Crystal & Symmetry & System & Method & Remark & Result \\
\hline
amorphous Si$_{0.945}$N$_{0.055}$:H (27 at.% H, ρ = 2.195 g/cm³) & - & - & ML-r2SCAN & a learned potential made the glass & dielectric constant κ (static) 13.5 \\
single-layer SnSe$_{2}$ contacted by ZrSiTe & - & - & ML-r2SCAN+rVV10 & - & work of separation without relaxation 0.26 J m-2 \\
amorphous Ge35As28S37 & - & - & an ML model of a learned potential & - & mass density (ρ) 3.81 g/cm3 \\
Ac4Nb6B3C12 & Fddd & - & ML-r2SCAN & - & shear modulus G 115 GPa \\
MnFePo$_{2}$O$_{6}$ & P1 & - & ML-PBEsol+U & without LO-TO splitting & maximum zone-center phonon frequency (no LO-TO splitting) 624 1/cm \\
amorphous aluminum boron hafnium oxide (Al$_{0.45}$B$_{0.41}$Hf$_{0.14}$O$_{1.57}$) & - & - & ML-r2SCAN with HSE06's shift & a learned potential made the glass; this method failed a lab check & estimated E$_{Tauc}$ 6.25 eV \\
Cr$_{3}$As$_{2}$Te$_{6}$ & R3 & - & ML-r2SCAN+rVV10 & - & estimated E$_{g}$ 0.09 eV \\
vanadium palladium sulfide (VPdS$_{4}$) & Pnma & (001) facet & ML-r2SCAN+rVV10 & - & γ$_{surf}$ 0.22 J m-2 \\
Co4Au3 & Immm & - & ML-r2SCAN & - & estimated E$_{g}$ 0.00 eV \\
amorphous Fe95Si5 oxynitride with 39% N & - & - & ML-r2SCAN+rVV10 & a learned potential made the glass & ΔE$_{form}$ -1.16 eV per atom \\
sodium calcium cadmium phosphide (Na$_{4}$CaCd$_{3}$P$_{4}$) & P321 & - & ML-r2SCAN & - & formation enthalpy -0.58 eV per atom \\
amorphous As-Si (14 at.% Si, balance As) & - & - & ML-HSE06 & a learned potential made the glass & estimated gap without tail states 1.83 eV \\
Ga$_{3}$Si in contact with a-HfSiO$_{4}$ & - & - & ML-r2SCAN & a learned potential made the glass; this method failed a lab check & effective metal work function 4.23 eV \\
Sc2GeO & Cmcm & (010) surface & ML-r2SCAN & - & work function 2.98 eV \\
amorphous gallium zinc tin indium oxide (Ga$_{0.45}$Zn$_{0.28}$Sn$_{0.15}$In$_{0.12}$O$_{1.435}$) & - & - & ML-r2SCAN+rVV10 & a learned potential made the glass & ΔE$_{form}$ -1.83 eV per atom \\
MoO$_{2}$Cl$_{2}$ & Pmc2$_{1}$ & - & ML-r2SCAN and r2SCAN+rVV10 & - & ε$_{s}$ 6.29 \\
amorphous Hf69Sc31 oxide & - & - & ML-r2SCAN with HSE06's shift & a learned potential made the glass; this method failed a lab check & estimated E$_{Tauc}$ 5.44 eV \\
iron tin tungsten carbide (Fe$_{4}$Sn$_{3}$W$_{7}$C$_{3}$) & Cmmm & - & ML-r2SCAN & - & bare plasma frequency ω$_{pl}$ 2.55 eV \\
single-layer WS$_{2}$ with an a-B$_{0.7}$Dy$_{0.3}$O$_{1.5}$ overlayer & - & - & ML-r2SCAN with hybrid band edges & a learned potential made the glass; this method failed a lab check; 4f levels left out & electron barrier height 2.80 eV \\
Sr2Co(ErO3)2 & C2/m & (20-1) surface, from the bulk band edges & ML-HSE06 & 4f levels left out & VBM depth below vacuum 5.36 eV \\
NaLu(SO4)2 & P2/c & at 300 K & ML-r2SCAN & - & lattice contribution to thermal conductivity in the isotopically pure limit 1.42 W/m-K \\
amorphous Ca81Zr19 oxide & - & - & ML-r2SCAN+rVV10 & a learned potential made the glass & mass density (ρ) 3.42 g/cm3 \\
Sc4AuSnC2 & P-6m2 & - & ML-r2SCAN & - & bare plasma frequency ω$_{pl}$ 3.54 eV \\
BaYGaS4 & P21/m & - & ML-r2SCAN & - & electron effective mass m* 0.63 m₀ \\